| Compound | Space group | System | Method | Remark | Result |
|---|---|---|---|---|---|
| Cd$_{2}$ZrF$_{8}$ | I$\bar{4}$2m, #121 | (310)-oriented surface, from the bulk band edges | ML-DFT (r2SCAN) | - | IP 9.7 eV |
| Ru (0001) on top of TiB (101) (FeB type) | - | - | ML-r2SCAN+rVV10 | this method failed a lab check | W$_{sep}$ 4.8 J m⁻² |
| tantalite (ferrous tantalate) | - | V$_{\mathrm{O}}$ migration, ion charge: -2, path: the easiest | ML-r2SCAN+U on a learned potential's paths | - | diffusion barrier 1.2 eV |
| monoclinic B$_{4}$C (010) on a cubic RuSi (100) substrate | - | - | ML-r2SCAN+rVV10 | this method failed a lab check | W$_{sep}$ 3.9 J m⁻² |
| 60.3SiO$_{2}$·28.2Al$_{2}$O$_{3}$·11.5ZrO$_{2}$ glass | - | - | ML-r2SCAN+rVV10 | a learned potential made the glass | tensile modulus 93 GPa |
| PbZr$_{2}$O$_{2}$ | I4/mmm, #139 | (001)-oriented surface | ML-DFT (r2SCAN) | - | γ$_{surf}$ 1.1 J m⁻² |
| RaLa$_{2}$B$_{2}$Sb$_{2}$Mo$_{4}$O$_{22}$ | P2, #3 | N$_{\mathrm{O}}$ center | ML-DD-RSH-CAM | further charges may be stable | (+/0) charge transition level above the VBM 1.7 eV |
| AuIr | Pm$\bar{3}$m, #221 | neutral V$_{\mathrm{Ir}}$ center, in the iridium-rich limit | ML-DFT (r2SCAN) | - | E$_{form}$ -0.1 eV |
| Bi solute in hcp Co at 400 K | - | - | ML-DFT (r2SCAN) | - | GB segregation free energy -1.0 eV |
| 27.4In$_{2}$O$_{3}$·30.6ZnO·22.9SnO$_{2}$·19.1HfO$_{2}$ glass | - | - | ML-r2SCAN+rVV10 | a learned potential made the glass | ΔE$_{f}$ -2.1 eV atom⁻¹ |
| SrSc$_{2}$SiO$_{6}$ | P$\bar{1}$, #2 | - | ML-G0W0 with spin-orbit coupling | - | estimated band gap 7.1 eV |
| Ba2ScFeO6 | Fm-3m | - | ML-r2SCAN+U and HSE06 | - | static dielectric constant 35 |
| ordered In$_{0.5}$Ga$_{2.5}$S$_{4}$ | Cc, #9 | - | ML-r2SCAN+rVV10 | - | E$_{f}$ -0.8 eV atom⁻¹ |
| NbNi2Zn2 | Cmmm | - | ML-DFT (r2SCAN) | - | bulk resistivity at room temperature 14 micro-ohm cm |
| amorphous Hf40La33Al27 oxide | - | - | ML-DFT (r2SCAN) | a learned potential made the glass | static dielectric constant 19 |
| BaGa$_{2}$Ge$_{2}$O$_{8}$ | P2$_{1}$/c, #14 | Si$_{\mathrm{Ga}}$ center | ML-hybrid DFT (HSE06) | further charges may be stable | (+/0) charge transition level above the VBM 5.0 eV |
| Rb$_{3}$Cd$_{4}$ | Cmcm, #63 | (130)-oriented surface | ML-r2SCAN+rVV10 | - | work function φ 2.2 eV |
| BBi | Im-3 | (110) surface | an ML model of the study of adsorption in HSE06+D4 (starting from r2SCAN's structures) | - | S adsorption energy (HSE06+D4) -0.8 eV |
| RuCoNiAl | F$\bar{4}$3m, #216 | - | ML-DFT (r2SCAN) | - | E$_{f}$ -0.3 eV atom⁻¹ |
| BaZrO$_{3}$/Sr$_{0.5}$Pb$_{0.5}$TiO$_{3}$ heterojunction (substrate: SrTiO$_{3}$(001)) | - | - | an ML model of a dielectric-dependent hybrid+SOC | this method failed a lab check | CBO (Sr$_{0.5}$Pb$_{0.5}$TiO$_{3}$ relative to BaZrO$_{3}$) -1.3 eV |
| Co$_{5}$Si$_{4}$ | P2$_{1}$/m, #11 | (201)-oriented surface | ML-DFT (r2SCAN) | - | work function φ 4.8 eV |
| FeGa(PO4)2 | C2 | neutral O vacancy, O-rich | ML-r2SCAN+U | - | E$_{form}$ 4.1 eV |
| Y4Ag | I4/m | - | ML-HSE06 with spin-orbit coupling | - | estimated band gap 0.0 eV |
| body-centered cubic W (100) on top of monoclinic MgV$_{2}$O$_{6}$ (001) | - | - | ML-r2SCAN+rVV10 with HSE06 band edges | this method failed a lab check | Schottky barrier to the conduction band 0.5 eV |
| Zr$_{6}$OC | R$\bar{3}$, #148 | (10$\bar{1}$4)-oriented surface | ML-DFT (r2SCAN) | - | work function φ 3.4 eV |
| MgHgGe2P4 | I-4 | - | ML-DFT (r2SCAN) | - | static dielectric constant 14 |
| Ta$_{0.62}$Si$_{0.38}$O$_{1.568}$N$_{0.495}$ glass | - | - | ML-r2SCAN+rVV10 | a learned potential made the glass | ΔE$_{f}$ -2.5 eV atom⁻¹ |
| NaBa3IrO6 | R-3c | - | ML-DFT (r2SCAN) | - | effective mass of a hole (m*$_{h}$) 6 m0 |
| InCu2AlBi2Sb2 | Fmm2 | (131) surface | ML-DFT (r2SCAN) | - | γ$_{surf}$ 0.4 J m⁻² |
| amorphous Ta88Ti12 oxide | - | - | ML-r2SCAN with HSE06's shift | a learned potential made the glass; this method failed a lab check | estimated Tauc gap 4.5 eV |
| NaBa$_{2}$ReN$_{4}$ | Pmmn, #59 | - | ML-DFT (r2SCAN) | - | electron effective mass m* 0.9 m0 |
| Ta$_{2}$WCo$_{9}$ | P4/mmm, #123 | (001)-oriented surface | ML-DFT (r2SCAN) | - | work function φ 4.5 eV |